Surrogate-model predictions

According to ML-estimated r2SCAN+rVV10, cubic ZrMo₂ (111)/cubic SnTe (100) (remark: this method failed a lab check: work of separation) has a W_sep of 3 J m⁻².
At the ML-estimated r2SCAN+rVV10 level, Cmcm ZrTe5(010) on R-3m TlSbTe2(0001) (remark: this method failed a lab check: work of separation) shows a W_sep of 0.3 J m⁻².
According to ML-estimated r2SCAN+rVV10, hexagonal RhTe (101̄0)/orthorhombic LaCrO₃ (100) (remark: this method failed a lab check: work of separation) has a W_sep of 0.6 J m⁻².
According to ML-estimated r2SCAN+rVV10, cubic K₃OI (100)/cubic ZnS (110) has a W_sep of 1 J m⁻².
At the ML-estimated r2SCAN+rVV10 level, orthorhombic VB (010)/orthorhombic Cu₂HgSiS₄ (010) (remark: this method failed a lab check: work of separation) shows a W_sep of 2.1 J m⁻².
At the ML-estimated r2SCAN+rVV10 level, hexagonal NbN (101̄0)/cubic Li (100) shows a W_sep of 1.8 J m⁻².
According to ML-estimated r2SCAN+rVV10, cubic Co (111)/hexagonal BaTiSi₃O₉ (0001) (remark: this method failed a lab check: work of separation) has a W_sep of 1.6 J m⁻².
According to ML-estimated r2SCAN+rVV10, rhombohedral Bi (0001)/orthorhombic Bi₂TeO₆ (010) (remark: this method failed a lab check: work of separation) has a W_sep of 0.6 J m⁻².
According to ML-estimated r2SCAN+rVV10, P3121 IrGe4(0001) on Pm-3m TiRe(100) has a W_sep of 4.5 J m⁻².
At the ML-estimated r2SCAN+rVV10 level, tetragonal FePt (101)/trigonal Mg₃Sb₂ (011̄1) (remark: this method failed a lab check: work of separation) shows a W_sep of 1.7 J m⁻².
At the ML-estimated r2SCAN+rVV10 level, cubic AuZn (110)/trigonal Ta₂C (011̄1) shows a W_sep of 2.8 J m⁻².
According to ML-estimated r2SCAN+rVV10, cubic Th (100)/orthorhombic Y₃TaO₇ (100) (remark: this method failed a lab check: work of separation) has a W_sep of 1.4 J m⁻².
At the ML-estimated r2SCAN+rVV10 level, tetragonal TaP (101)/rhombohedral LaCuO₂ (011̄2) (remark: this method failed a lab check: work of separation) shows a W_sep of 1.6 J m⁻².
At the ML-estimated r2SCAN+rVV10 level, orthorhombic Ag₂GeS₃ (010)/orthorhombic SrGa₂Te₄ (010) shows a W_sep of 0.6 J m⁻².
At the ML-estimated r2SCAN+rVV10 level, Fm-3m NdS(100) on P63/mmc Be(0001) shows a W_sep of 1.5 J m⁻².
At the ML-estimated r2SCAN+rVV10 level, TiSi₂ (010) [Cmcm]/tetragonal SrTiN₂ (001) (remark: this method failed a lab check: work of separation) shows a W_sep of 1.1 J m⁻².
According to ML-estimated r2SCAN+rVV10, monoclinic CoGe (110)/cubic NiAl (110) has a W_sep of 3.3 J m⁻².
At the ML-estimated r2SCAN+rVV10 level, tetragonal MoSi₂ (110)/cubic MgAu (111) shows a W_sep of 2.5 J m⁻².
According to ML-estimated r2SCAN+rVV10, hexagonal Hf (0001)/hexagonal FeSn (101̄0) has a W_sep of 3.2 J m⁻².
At the ML-estimated r2SCAN+rVV10 level, tetragonal MoSi₂ (001)/cubic Rh (100) shows a W_sep of 5.4 J m⁻².
According to ML-estimated r2SCAN+rVV10, cubic BAs (100)/tetragonal AuI (001) has a W_sep of 0.3 J m⁻².
According to ML-estimated r2SCAN+rVV10, cubic Ca (100)/orthorhombic Cr₃C₂ (001) has a W_sep of 2.1 J m⁻².
According to ML-estimated r2SCAN+rVV10, rhombohedral PdCoO₂ (011̄2)/monoclinic BaBiO₃ (111) (remark: this method failed a lab check: work of separation) has a W_sep of 1.4 J m⁻².
At the ML-estimated r2SCAN+rVV10 level, rhombohedral Y₂C (0001)/tetragonal TiH₂ (101) shows a W_sep of 2 J m⁻².